Surrogate-model predictions

We ran ML-HSE06 on the N_i–Sn_Si complex in α-quartz SiO2 (P3_221) (remark: shallow levels aren't counted) and found that its acceptor ionization energy (0/−1) is 3.64 eV.
When the Fe_Al–As_N complex in AlN is calculated with estimated HSE06 (remark: shallow levels aren't counted), the (+1/0) defect level above the top of the valence band is 1.86 eV.
We ran ML-estimated HSE06 on the Ta_Y–F_O complex in C-type Y2O3 (remark: shallow levels aren't counted) and found that its acceptor ionization energy (0/−1) is 5.08 eV.
When the V_S–Mn_Mo complex in 2H-MoS2 (P6_3/mmc) is calculated with ML-predicted HSE06 (remark: shallow levels aren't counted), the (+1/0) defect level above the top of the valence band is 0.06 eV.
When Al on Ga's site next to P on Ga's site in zinc-blende GaAs (F-43m) is calculated with ML-HSE06 (remark: shallow levels aren't counted), the (+1/0) defect level above the top of the valence band is 0.82 eV.
We ran ML-estimated HSE06 on As on O's site next to interstitial F in monoclinic HfO2 (P21/c) (remark: shallow levels aren't counted) and found that its (+1/0) defect level above the top of the valence band is 2.45 eV.
When the Fe_i–V_N complex in β-Si3N4 is calculated with ML-predicted HSE06 (remark: shallow levels aren't counted), the (+2/+1) defect level above the top of the valence band is 1.11 eV.
When the Be_C–Ag_C complex in 3C-SiC is calculated with ML-HSE06 (remark: shallow levels aren't counted), the (−1/−2) defect level above the top of the valence band is 1.85 eV.
When Be on Si's site next to Mg on Hf's site in HfSiO4 (I41/amd) is calculated with ML-predicted HSE06 (remark: shallow levels aren't counted), the (−3/−4) defect level above the top of the valence band is 2.86 eV.
We ran surrogate HSE06 on the V_N–Y_Ga complex in GaN (remark: shallow levels aren't counted) and found that its acceptor ionization energy (0/−1) is 3.1 eV.
We ran ML-estimated HSE06 on Al on Mg's site next to interstitial Co in MgO (Fm-3m) (remark: shallow levels aren't counted) and found that its (+2/+1) defect level above the top of the valence band is 4.91 eV.
We ran ML-predicted HSE06 on the Nb_Sn–Na_Sn complex in cassiterite (SnO2) (remark: shallow levels aren't counted) and found that its (+2/+1) defect level above the top of the valence band is 0.04 eV.
When the Sc_Al–N_O complex in sapphire (Al2O3) is calculated with surrogate HSE06 (remark: shallow levels aren't counted), the (+1/0) defect level above the top of the valence band is 1.56 eV.
When the Y_Hf–K_Hf complex in ordered Hf0.5Zr0.5O2 (Pc) (ordered mixed crystal) is calculated with ML-estimated HSE06 (remark: shallow levels aren't counted), the (+2/+1) defect level above the top of the valence band is 0.38 eV.
When Au on Si's site next to Bi on Si's site in zinc-blende SiGe (F-43m) (an ordered alloy) is calculated with ML-estimated HSE06 (remark: shallow levels aren't counted), the (+1/0) defect level above the top of the valence band is 0.14 eV.
When the Ta_In–O_P complex in InP is calculated with estimated HSE06 (remark: shallow levels aren't counted), the (+2/+1) defect level above the top of the valence band is 0.48 eV.
We ran estimated HSE06 on the C_i–F_N complex in h-BN (P6_3/mmc) (remark: shallow levels aren't counted) and found that its (−1/−2) defect level above the top of the valence band is 5.51 eV.
We ran surrogate HSE06 on interstitial Cr next to interstitial Mn in monoclinic ZrO2 (P21/c) (remark: shallow levels aren't counted) and found that its (+4/+3) defect level above the top of the valence band is 2.11 eV.
When Ga on Si's site next to Mg on Si's site in diamond cubic Si (Fd-3m) is calculated with ML-predicted HSE06 (remark: shallow levels aren't counted), the acceptor ionization energy (0/−1) is 0.44 eV.
We ran ML-estimated HSE06 on the Mn_i–Na_Zn complex in ZnSe (remark: shallow levels aren't counted) and found that its acceptor ionization energy (0/−1) is 2.34 eV.
We ran estimated HSE06 on the V_As–Se_As complex in cubic BAs (F-43m) (remark: shallow levels aren't counted) and found that its (+2/+1) defect level above the top of the valence band is 0.21 eV.
When the Ga_Ti–As_Ti complex in tetragonal SrTiO3 (I4/mcm) is calculated with estimated HSE06 (remark: shallow levels aren't counted), the (0/−2) defect level above the top of the valence band is 3.01 eV.
When the Na_i–Hf_C complex in diamond (C) is calculated with ML-estimated HSE06 (remark: shallow levels aren't counted), the (+2/+1) defect level above the top of the valence band is 0.01 eV.